Compound & Space group & System & Functional & Remark & Result \\
\hline
BSbO4 & Cmmm & - & ML-r²SCAN+U shifted to the HSE06 gap & - & refractive index at 589 nm (along c) 1.95 \\
MnYNb2N5 & P4/mmm & - & ML-r2SCAN & - & cohesive energy 6.03 eV/atom \\
hexagonal yttrium fluorosulfide (YSF) & P63/mmc & - & ML-r²SCAN shifted to the HSE06 gap & - & birefringence at long wavelengths 0.074 \\
tetragonal Cu7CaO8 (copper calcium oxide) & P4/mmm & - & ML-r²SCAN+U & - & magnetisation 0.001 T \\
Sr3Ga3Si2AsS14 & P321 & - & ML-r2SCAN & - & universal anisotropy index 0.30 \\
orthorhombic NiO3Pr & - & - & ML-r²SCAN+U & 4f moments left out & spin polarisation of current 100 % \\
orthorhombic Sr3WN4 (strontium tungsten nitride) & Pmn21 & for T = 300 K & ML-r2SCAN & - & isochoric heat capacity 1.70 MJ/(m³ K) \\
triclinic C8H7InIO3 & P-1 & - & ML-r²SCAN+rVV10 & - & elastic constant (C66) 5.5 GPa \\
monoclinic Ba-Rh-In compound Ba6RhIn2 & P21/c & - & ML-r2SCAN & - & states at Fermi level 0.62 per eV per atom \\
orthorhombic Fr2PdO2 (francium palladium oxide) & Immm & - & ML-r²SCAN+rVV10 shifted to the HSE06 gap & - & direct absorption at 589 nm 0.0 per μm \\
Sr2Ca2Bi2O & I4/mmm & (210) surface & ML-r²SCAN+rVV10 & - & tensile surface stress averaged over directions 0.11 N/m \\
tetragonal Y-Fe-V compound YFeV3 & I4mm & - & ML-r2SCAN & - & colour CIELAB (L*) 79.2 \\
triclinic CaLiO9P3 & P-1 & - & ML-HSE06 & - & estimated least direct gap with spin-orbit coupling 7.79 eV \\
tetragonal BrSe2Tl5 & I4/mcm & - & ML-r²SCAN and r²SCAN+rVV10 & - & birefringence 0.061 \\
orthorhombic Ca2RuIrGe2 (calcium ruthenium iridium germanide) & Ibam & - & ML-r2SCAN & - & states at Fermi level with spin-orbit coupling 0.507 per eV per atom \\
monoclinic Co-Ni-Pt-Au compound Co2NiPt4Au2 & C2/m & - & ML-r2SCAN & - & size of the spin polarisation at Fermi level 43.5 % \\
triclinic C18H22N4O4 & P-1 & - & ML-r2SCAN & - & hole Frohlich coupling 5.1 \\
xenotime-type neodymium phosphate & - & for T = 300 K & ML-r2SCAN & - & isochoric heat capacity 2.10 MJ/(m³ K) \\
cubic IrRhSi2 & Fm-3m & - & ML-r2SCAN & - & Poisson ratio 0.384 \\
orthorhombic Sr4Bi2Mn6O15 (strontium bismuth manganese oxide) & Fmm2 & - & ML-r2SCAN & - & Curie Weiss temperature -373 K \\
tetragonal Sc-Ag-Zn compound Sc4AgZn3 & P4/mmm & - & ML-r2SCAN & - & reflectance (550 nm) 45.8 % \\
Pm-3m HoTl(111) on R-3c FeBO3(0001) & - & - & ML-r²SCAN+rVV10 with HSE06 band edges & this method failed a lab check; 4f levels left out & hole barrier 2.84 eV \\
amorphous Nb-Ta-Ti-O (cation ratio Nb:Ta:Ti = 61:23:16) & - & - & ML-r²SCAN+rVV10 & a learned potential made the glass & mean bond length 1.953 Å \\
monoclinic YbBiO3 (ytterbium bismuth oxide) & P21/c & - & ML-r²SCAN+U & - & gap slope with pressure 4 meV/GPa \\
monoclinic CsGa3O5 (cesium gallium oxide) & P21/c & - & ML-r²SCAN + spin-orbit coupling & - & valence spin splitting coefficient α 0.0000 eV Å \\
orthorhombic IrTe3 & Pmm2 & - & ML-r2SCAN & - & mean interband ε2 from 800 to 2500 nm 19.3 \\
orthorhombic BrI4WZn & Amm2 & - & ML-r²SCAN+rVV10 shifted to the HSE06 gap & - & direct absorption at 589 nm 0.0 per μm \\
Ir3Se8 & R-3 & - & ML-r2SCAN & - & largest spin moment within a sphere 0.29 μB \\
monoclinic rubidium hexafluoroantimonate (RbSbF6) & P21/c & - & ML-r²SCAN+rVV10 & - & electron mass (along c) 0.85 m_e \\
Ca2CrGaSe3O11 & P21/c & - & ML-r2SCAN & - & transverse sound speed 2.86 km/s \\
monoclinic Sr4Mn2Cr3Se18 (strontium manganese chromium selenide) & C2/m & - & ML-r²SCAN+rVV10 & - & resistivity times mean free path along worst axis 233 ×10⁻¹⁶ Ω m² \\
orthorhombic SSe3Si2 & I212121 & - & ML-r²SCAN+rVV10 and r²SCAN & - & mean longitudinal polar phonon 48.4 meV \\